Surrogate-model predictions for materials that may not exist (not simulated directly).

According to ML-r2SCAN meta-GGA, LaCu2F6 [C2/m] has a free-carrier plasma frequency of 0.8 eV. According to ML-r2SCAN meta-GGA, Ca2Mg3Si2Sn3Pt20 [F-43m] has a free-carrier plasma frequency of 2.8 eV. According to ML-r2SCAN meta-GGA, LaPd6Si3 [P4212] has a free-carrier plasma frequency of 2.9 eV. According to ML-r2SCAN meta-GGA, CdGa2SnAs4 [I-42m] has a free-carrier plasma frequency of 1.3 eV. According to ML-r2SCAN+rVV10, Ba2Sb3As4Pt3N3 [P4/mmm] has a free-carrier plasma frequency of 3.2 eV. According to ML-r2SCAN meta-GGA, Y2Mg3Pd4 [P-3m1] has a free-carrier plasma frequency of 4.7 eV. At the ML-r2SCAN meta-GGA level, Sc2Ti3In3Fe4 [P4/mmm] shows a free-carrier plasma frequency of 3.0 eV. According to ML-r2SCAN meta-GGA, LaOs4P2 [P42/mnm] has a free-carrier plasma frequency of 3.1 eV. According to ML-r2SCAN meta-GGA, CaNiPdGa2 [I-4m2] has a free-carrier plasma frequency of 5.5 eV. At the ML-r2SCAN meta-GGA level, LaRhMnGa2 [P4/nmm] shows a free-carrier plasma frequency of 2.7 eV. According to ML-r2SCAN meta-GGA, Ca5Hf5Si8Au12 [I4mm] has a free-carrier plasma frequency of 2.6 eV. According to ML-r2SCAN meta-GGA, Zr4Co3Rh [R-3m] has a free-carrier plasma frequency of 3.8 eV. At the ML-r2SCAN+rVV10 level, Ni2AsTe3 [P21/m] shows a free-carrier plasma frequency of 3.4 eV. At the ML-r2SCAN+rVV10 level, Ba2SrTh9As12 [R-3m] shows a free-carrier plasma frequency of 2.9 eV. At the ML-r2SCAN meta-GGA level, Au2GeBi2 [P-1] shows a free-carrier plasma frequency of 4.9 eV. At the ML-r2SCAN meta-GGA level, ThBe2Si2 [P4/nmm] shows a free-carrier plasma frequency of 4.3 eV. At the ML-r2SCAN meta-GGA level, Zn3In3Cu2Ag2Mo2 [P4/mmm] shows a free-carrier plasma frequency of 4.8 eV. At the ML-r2SCAN meta-GGA level, Mg3Zn2Ga [Cmmm] shows a free-carrier plasma frequency of 8.8 eV. At the ML-r2SCAN meta-GGA level, YScSn [P4/nmm] shows a free-carrier plasma frequency of 2.1 eV. According to ML-r2SCAN meta-GGA, Y2VCu [Fm-3m] has a free-carrier plasma frequency of 2.7 eV. According to ML-r2SCAN meta-GGA, Ni2MnCo9 [P4/mmm] has a free-carrier plasma frequency of 6.2 eV. At the ML-r2SCAN meta-GGA level, Cu2AuAsSe4 [I-42m] shows a free-carrier plasma frequency of 1.1 eV. At the ML-r2SCAN meta-GGA level, Sc2PdIn9 [P4/mmm] shows a free-carrier plasma frequency of 4.8 eV. At the ML-r2SCAN meta-GGA level, Zr6CoCu [I4/mmm] shows a free-carrier plasma frequency of 3.0 eV.